Surrogate-model predictions

crystal & functional & remark & result \\
\hline
Fm-3m Ag(100) on I4/mmm Bi2O2Se(101) & estimated r2SCAN+rVV10 & this method failed a lab check: work of separation & work of interfacial separation 0.8 J/m² \\
film of WSi$_{2}$(110) on TmTl(111) & estimated r2SCAN+rVV10 & - & work of interfacial separation 2.6 J/m² \\
film of Nb$_{2}$AlC(0001) on Rh(111) & estimated r2SCAN+rVV10 & - & work of interfacial separation 6.1 J/m² \\
film of CuAu(110) on Mo$_{3}$Ge(111) & estimated r2SCAN+rVV10 & - & work of interfacial separation 3.5 J/m² \\
film of Zr$_{2}$InN(0001) on K$_{3}$AuO(110) & estimated r2SCAN+rVV10 & this method failed a lab check: work of separation & work of interfacial separation 0.5 J/m² \\
film of Gd$_{2}$BiO$_{2}$(101) on Ti(10$\bar{1}$1) & estimated r2SCAN+rVV10 & - & work of interfacial separation 2.8 J/m² \\
P63/mmc Ti2AlN(10-10) on Fm-3m Cu(110) & estimated r2SCAN+rVV10 & - & work of interfacial separation 2.1 J/m² \\
CuZn(110) on an α-cristobalite-type SiO$_{2}$(001) substrate & estimated r2SCAN+rVV10 & this method failed a lab check: a work of adhesion's change between two substrates & work of separation (WoS) 1.5 J/m² \\
Fm-3m Li2S(110) on Pnma SrSnO3(001) & estimated r2SCAN+rVV10 & - & work of interfacial separation 1.4 J/m² \\
P63/mmc PtSn(10-11) on P63/mmc Lu(0001) & estimated r2SCAN+rVV10 & - & work of interfacial separation 3.8 J/m² \\
film of ZrSi$_{2}$(001) on monoclinic ZrO$_{2}$(11$\bar{1}$) & estimated r2SCAN+rVV10 & this method failed a lab check: work of separation & work of interfacial separation 1.3 J/m² \\
Fm-3m Co2MnSi(111) on Pbcn Mo2C(010) & estimated r2SCAN+rVV10 & - & work of interfacial separation 4.8 J/m² \\
Fm-3m Co2FeAl(111) on P-3m1 BaMg2As2(0001) & estimated r2SCAN+rVV10 & this method failed a lab check: work of separation & work of interfacial separation 1.8 J/m² \\
I4/mcm Mo2B(001) on I41md NbP(103) & estimated r2SCAN+rVV10 & - & work of interfacial separation 4.3 J/m² \\
film of TiAl(101) on CoGe(100) & estimated r2SCAN+rVV10 & - & work of interfacial separation 3.5 J/m² \\
film of Li(111) on Ta(110) & estimated r2SCAN+rVV10 & - & work of interfacial separation 2 J/m² \\
film of As(0001) on BaAg$_{5}$(0001) & estimated r2SCAN+rVV10 & - & work of interfacial separation 1 J/m² \\
film of IrO$_{2}$(110) on SrMg$_{2}$N$_{2}$(0001) & estimated r2SCAN+rVV10 & this method failed a lab check: work of separation & work of interfacial separation 2.1 J/m² \\
film of Er(0001) on Sr$_{4}$P$_{2}$O(101) & estimated r2SCAN+rVV10 & this method failed a lab check: work of separation & work of interfacial separation 1.3 J/m² \\
Nb(110) on a TaN-ended Ta$_{2}$N(10$\bar{1}$1) substrate & estimated r2SCAN+rVV10 & this method has passed no lab check, and failed one on pairs that react & work of separation (WoS) 3.5 J/m² \\
film of Au(111) on Co$_{2}$FeSi(111) & estimated r2SCAN+rVV10 & - & work of interfacial separation 3.3 J/m² \\
film of MoP(0001) on V$_{3}$Si(111) & estimated r2SCAN+rVV10 & - & work of interfacial separation 5.5 J/m² \\
Fm-3m Ag(110) on Fm-3m Ba2MgWO6(100) & estimated r2SCAN+rVV10 & this method failed a lab check: work of separation & work of interfacial separation 1 J/m² \\
Sr(001) on a C54-type TiSi$_{2}$(111) substrate & estimated r2SCAN+rVV10 & this method has passed no lab check, and failed one on pairs that react & work of separation (WoS) 1.6 J/m² \\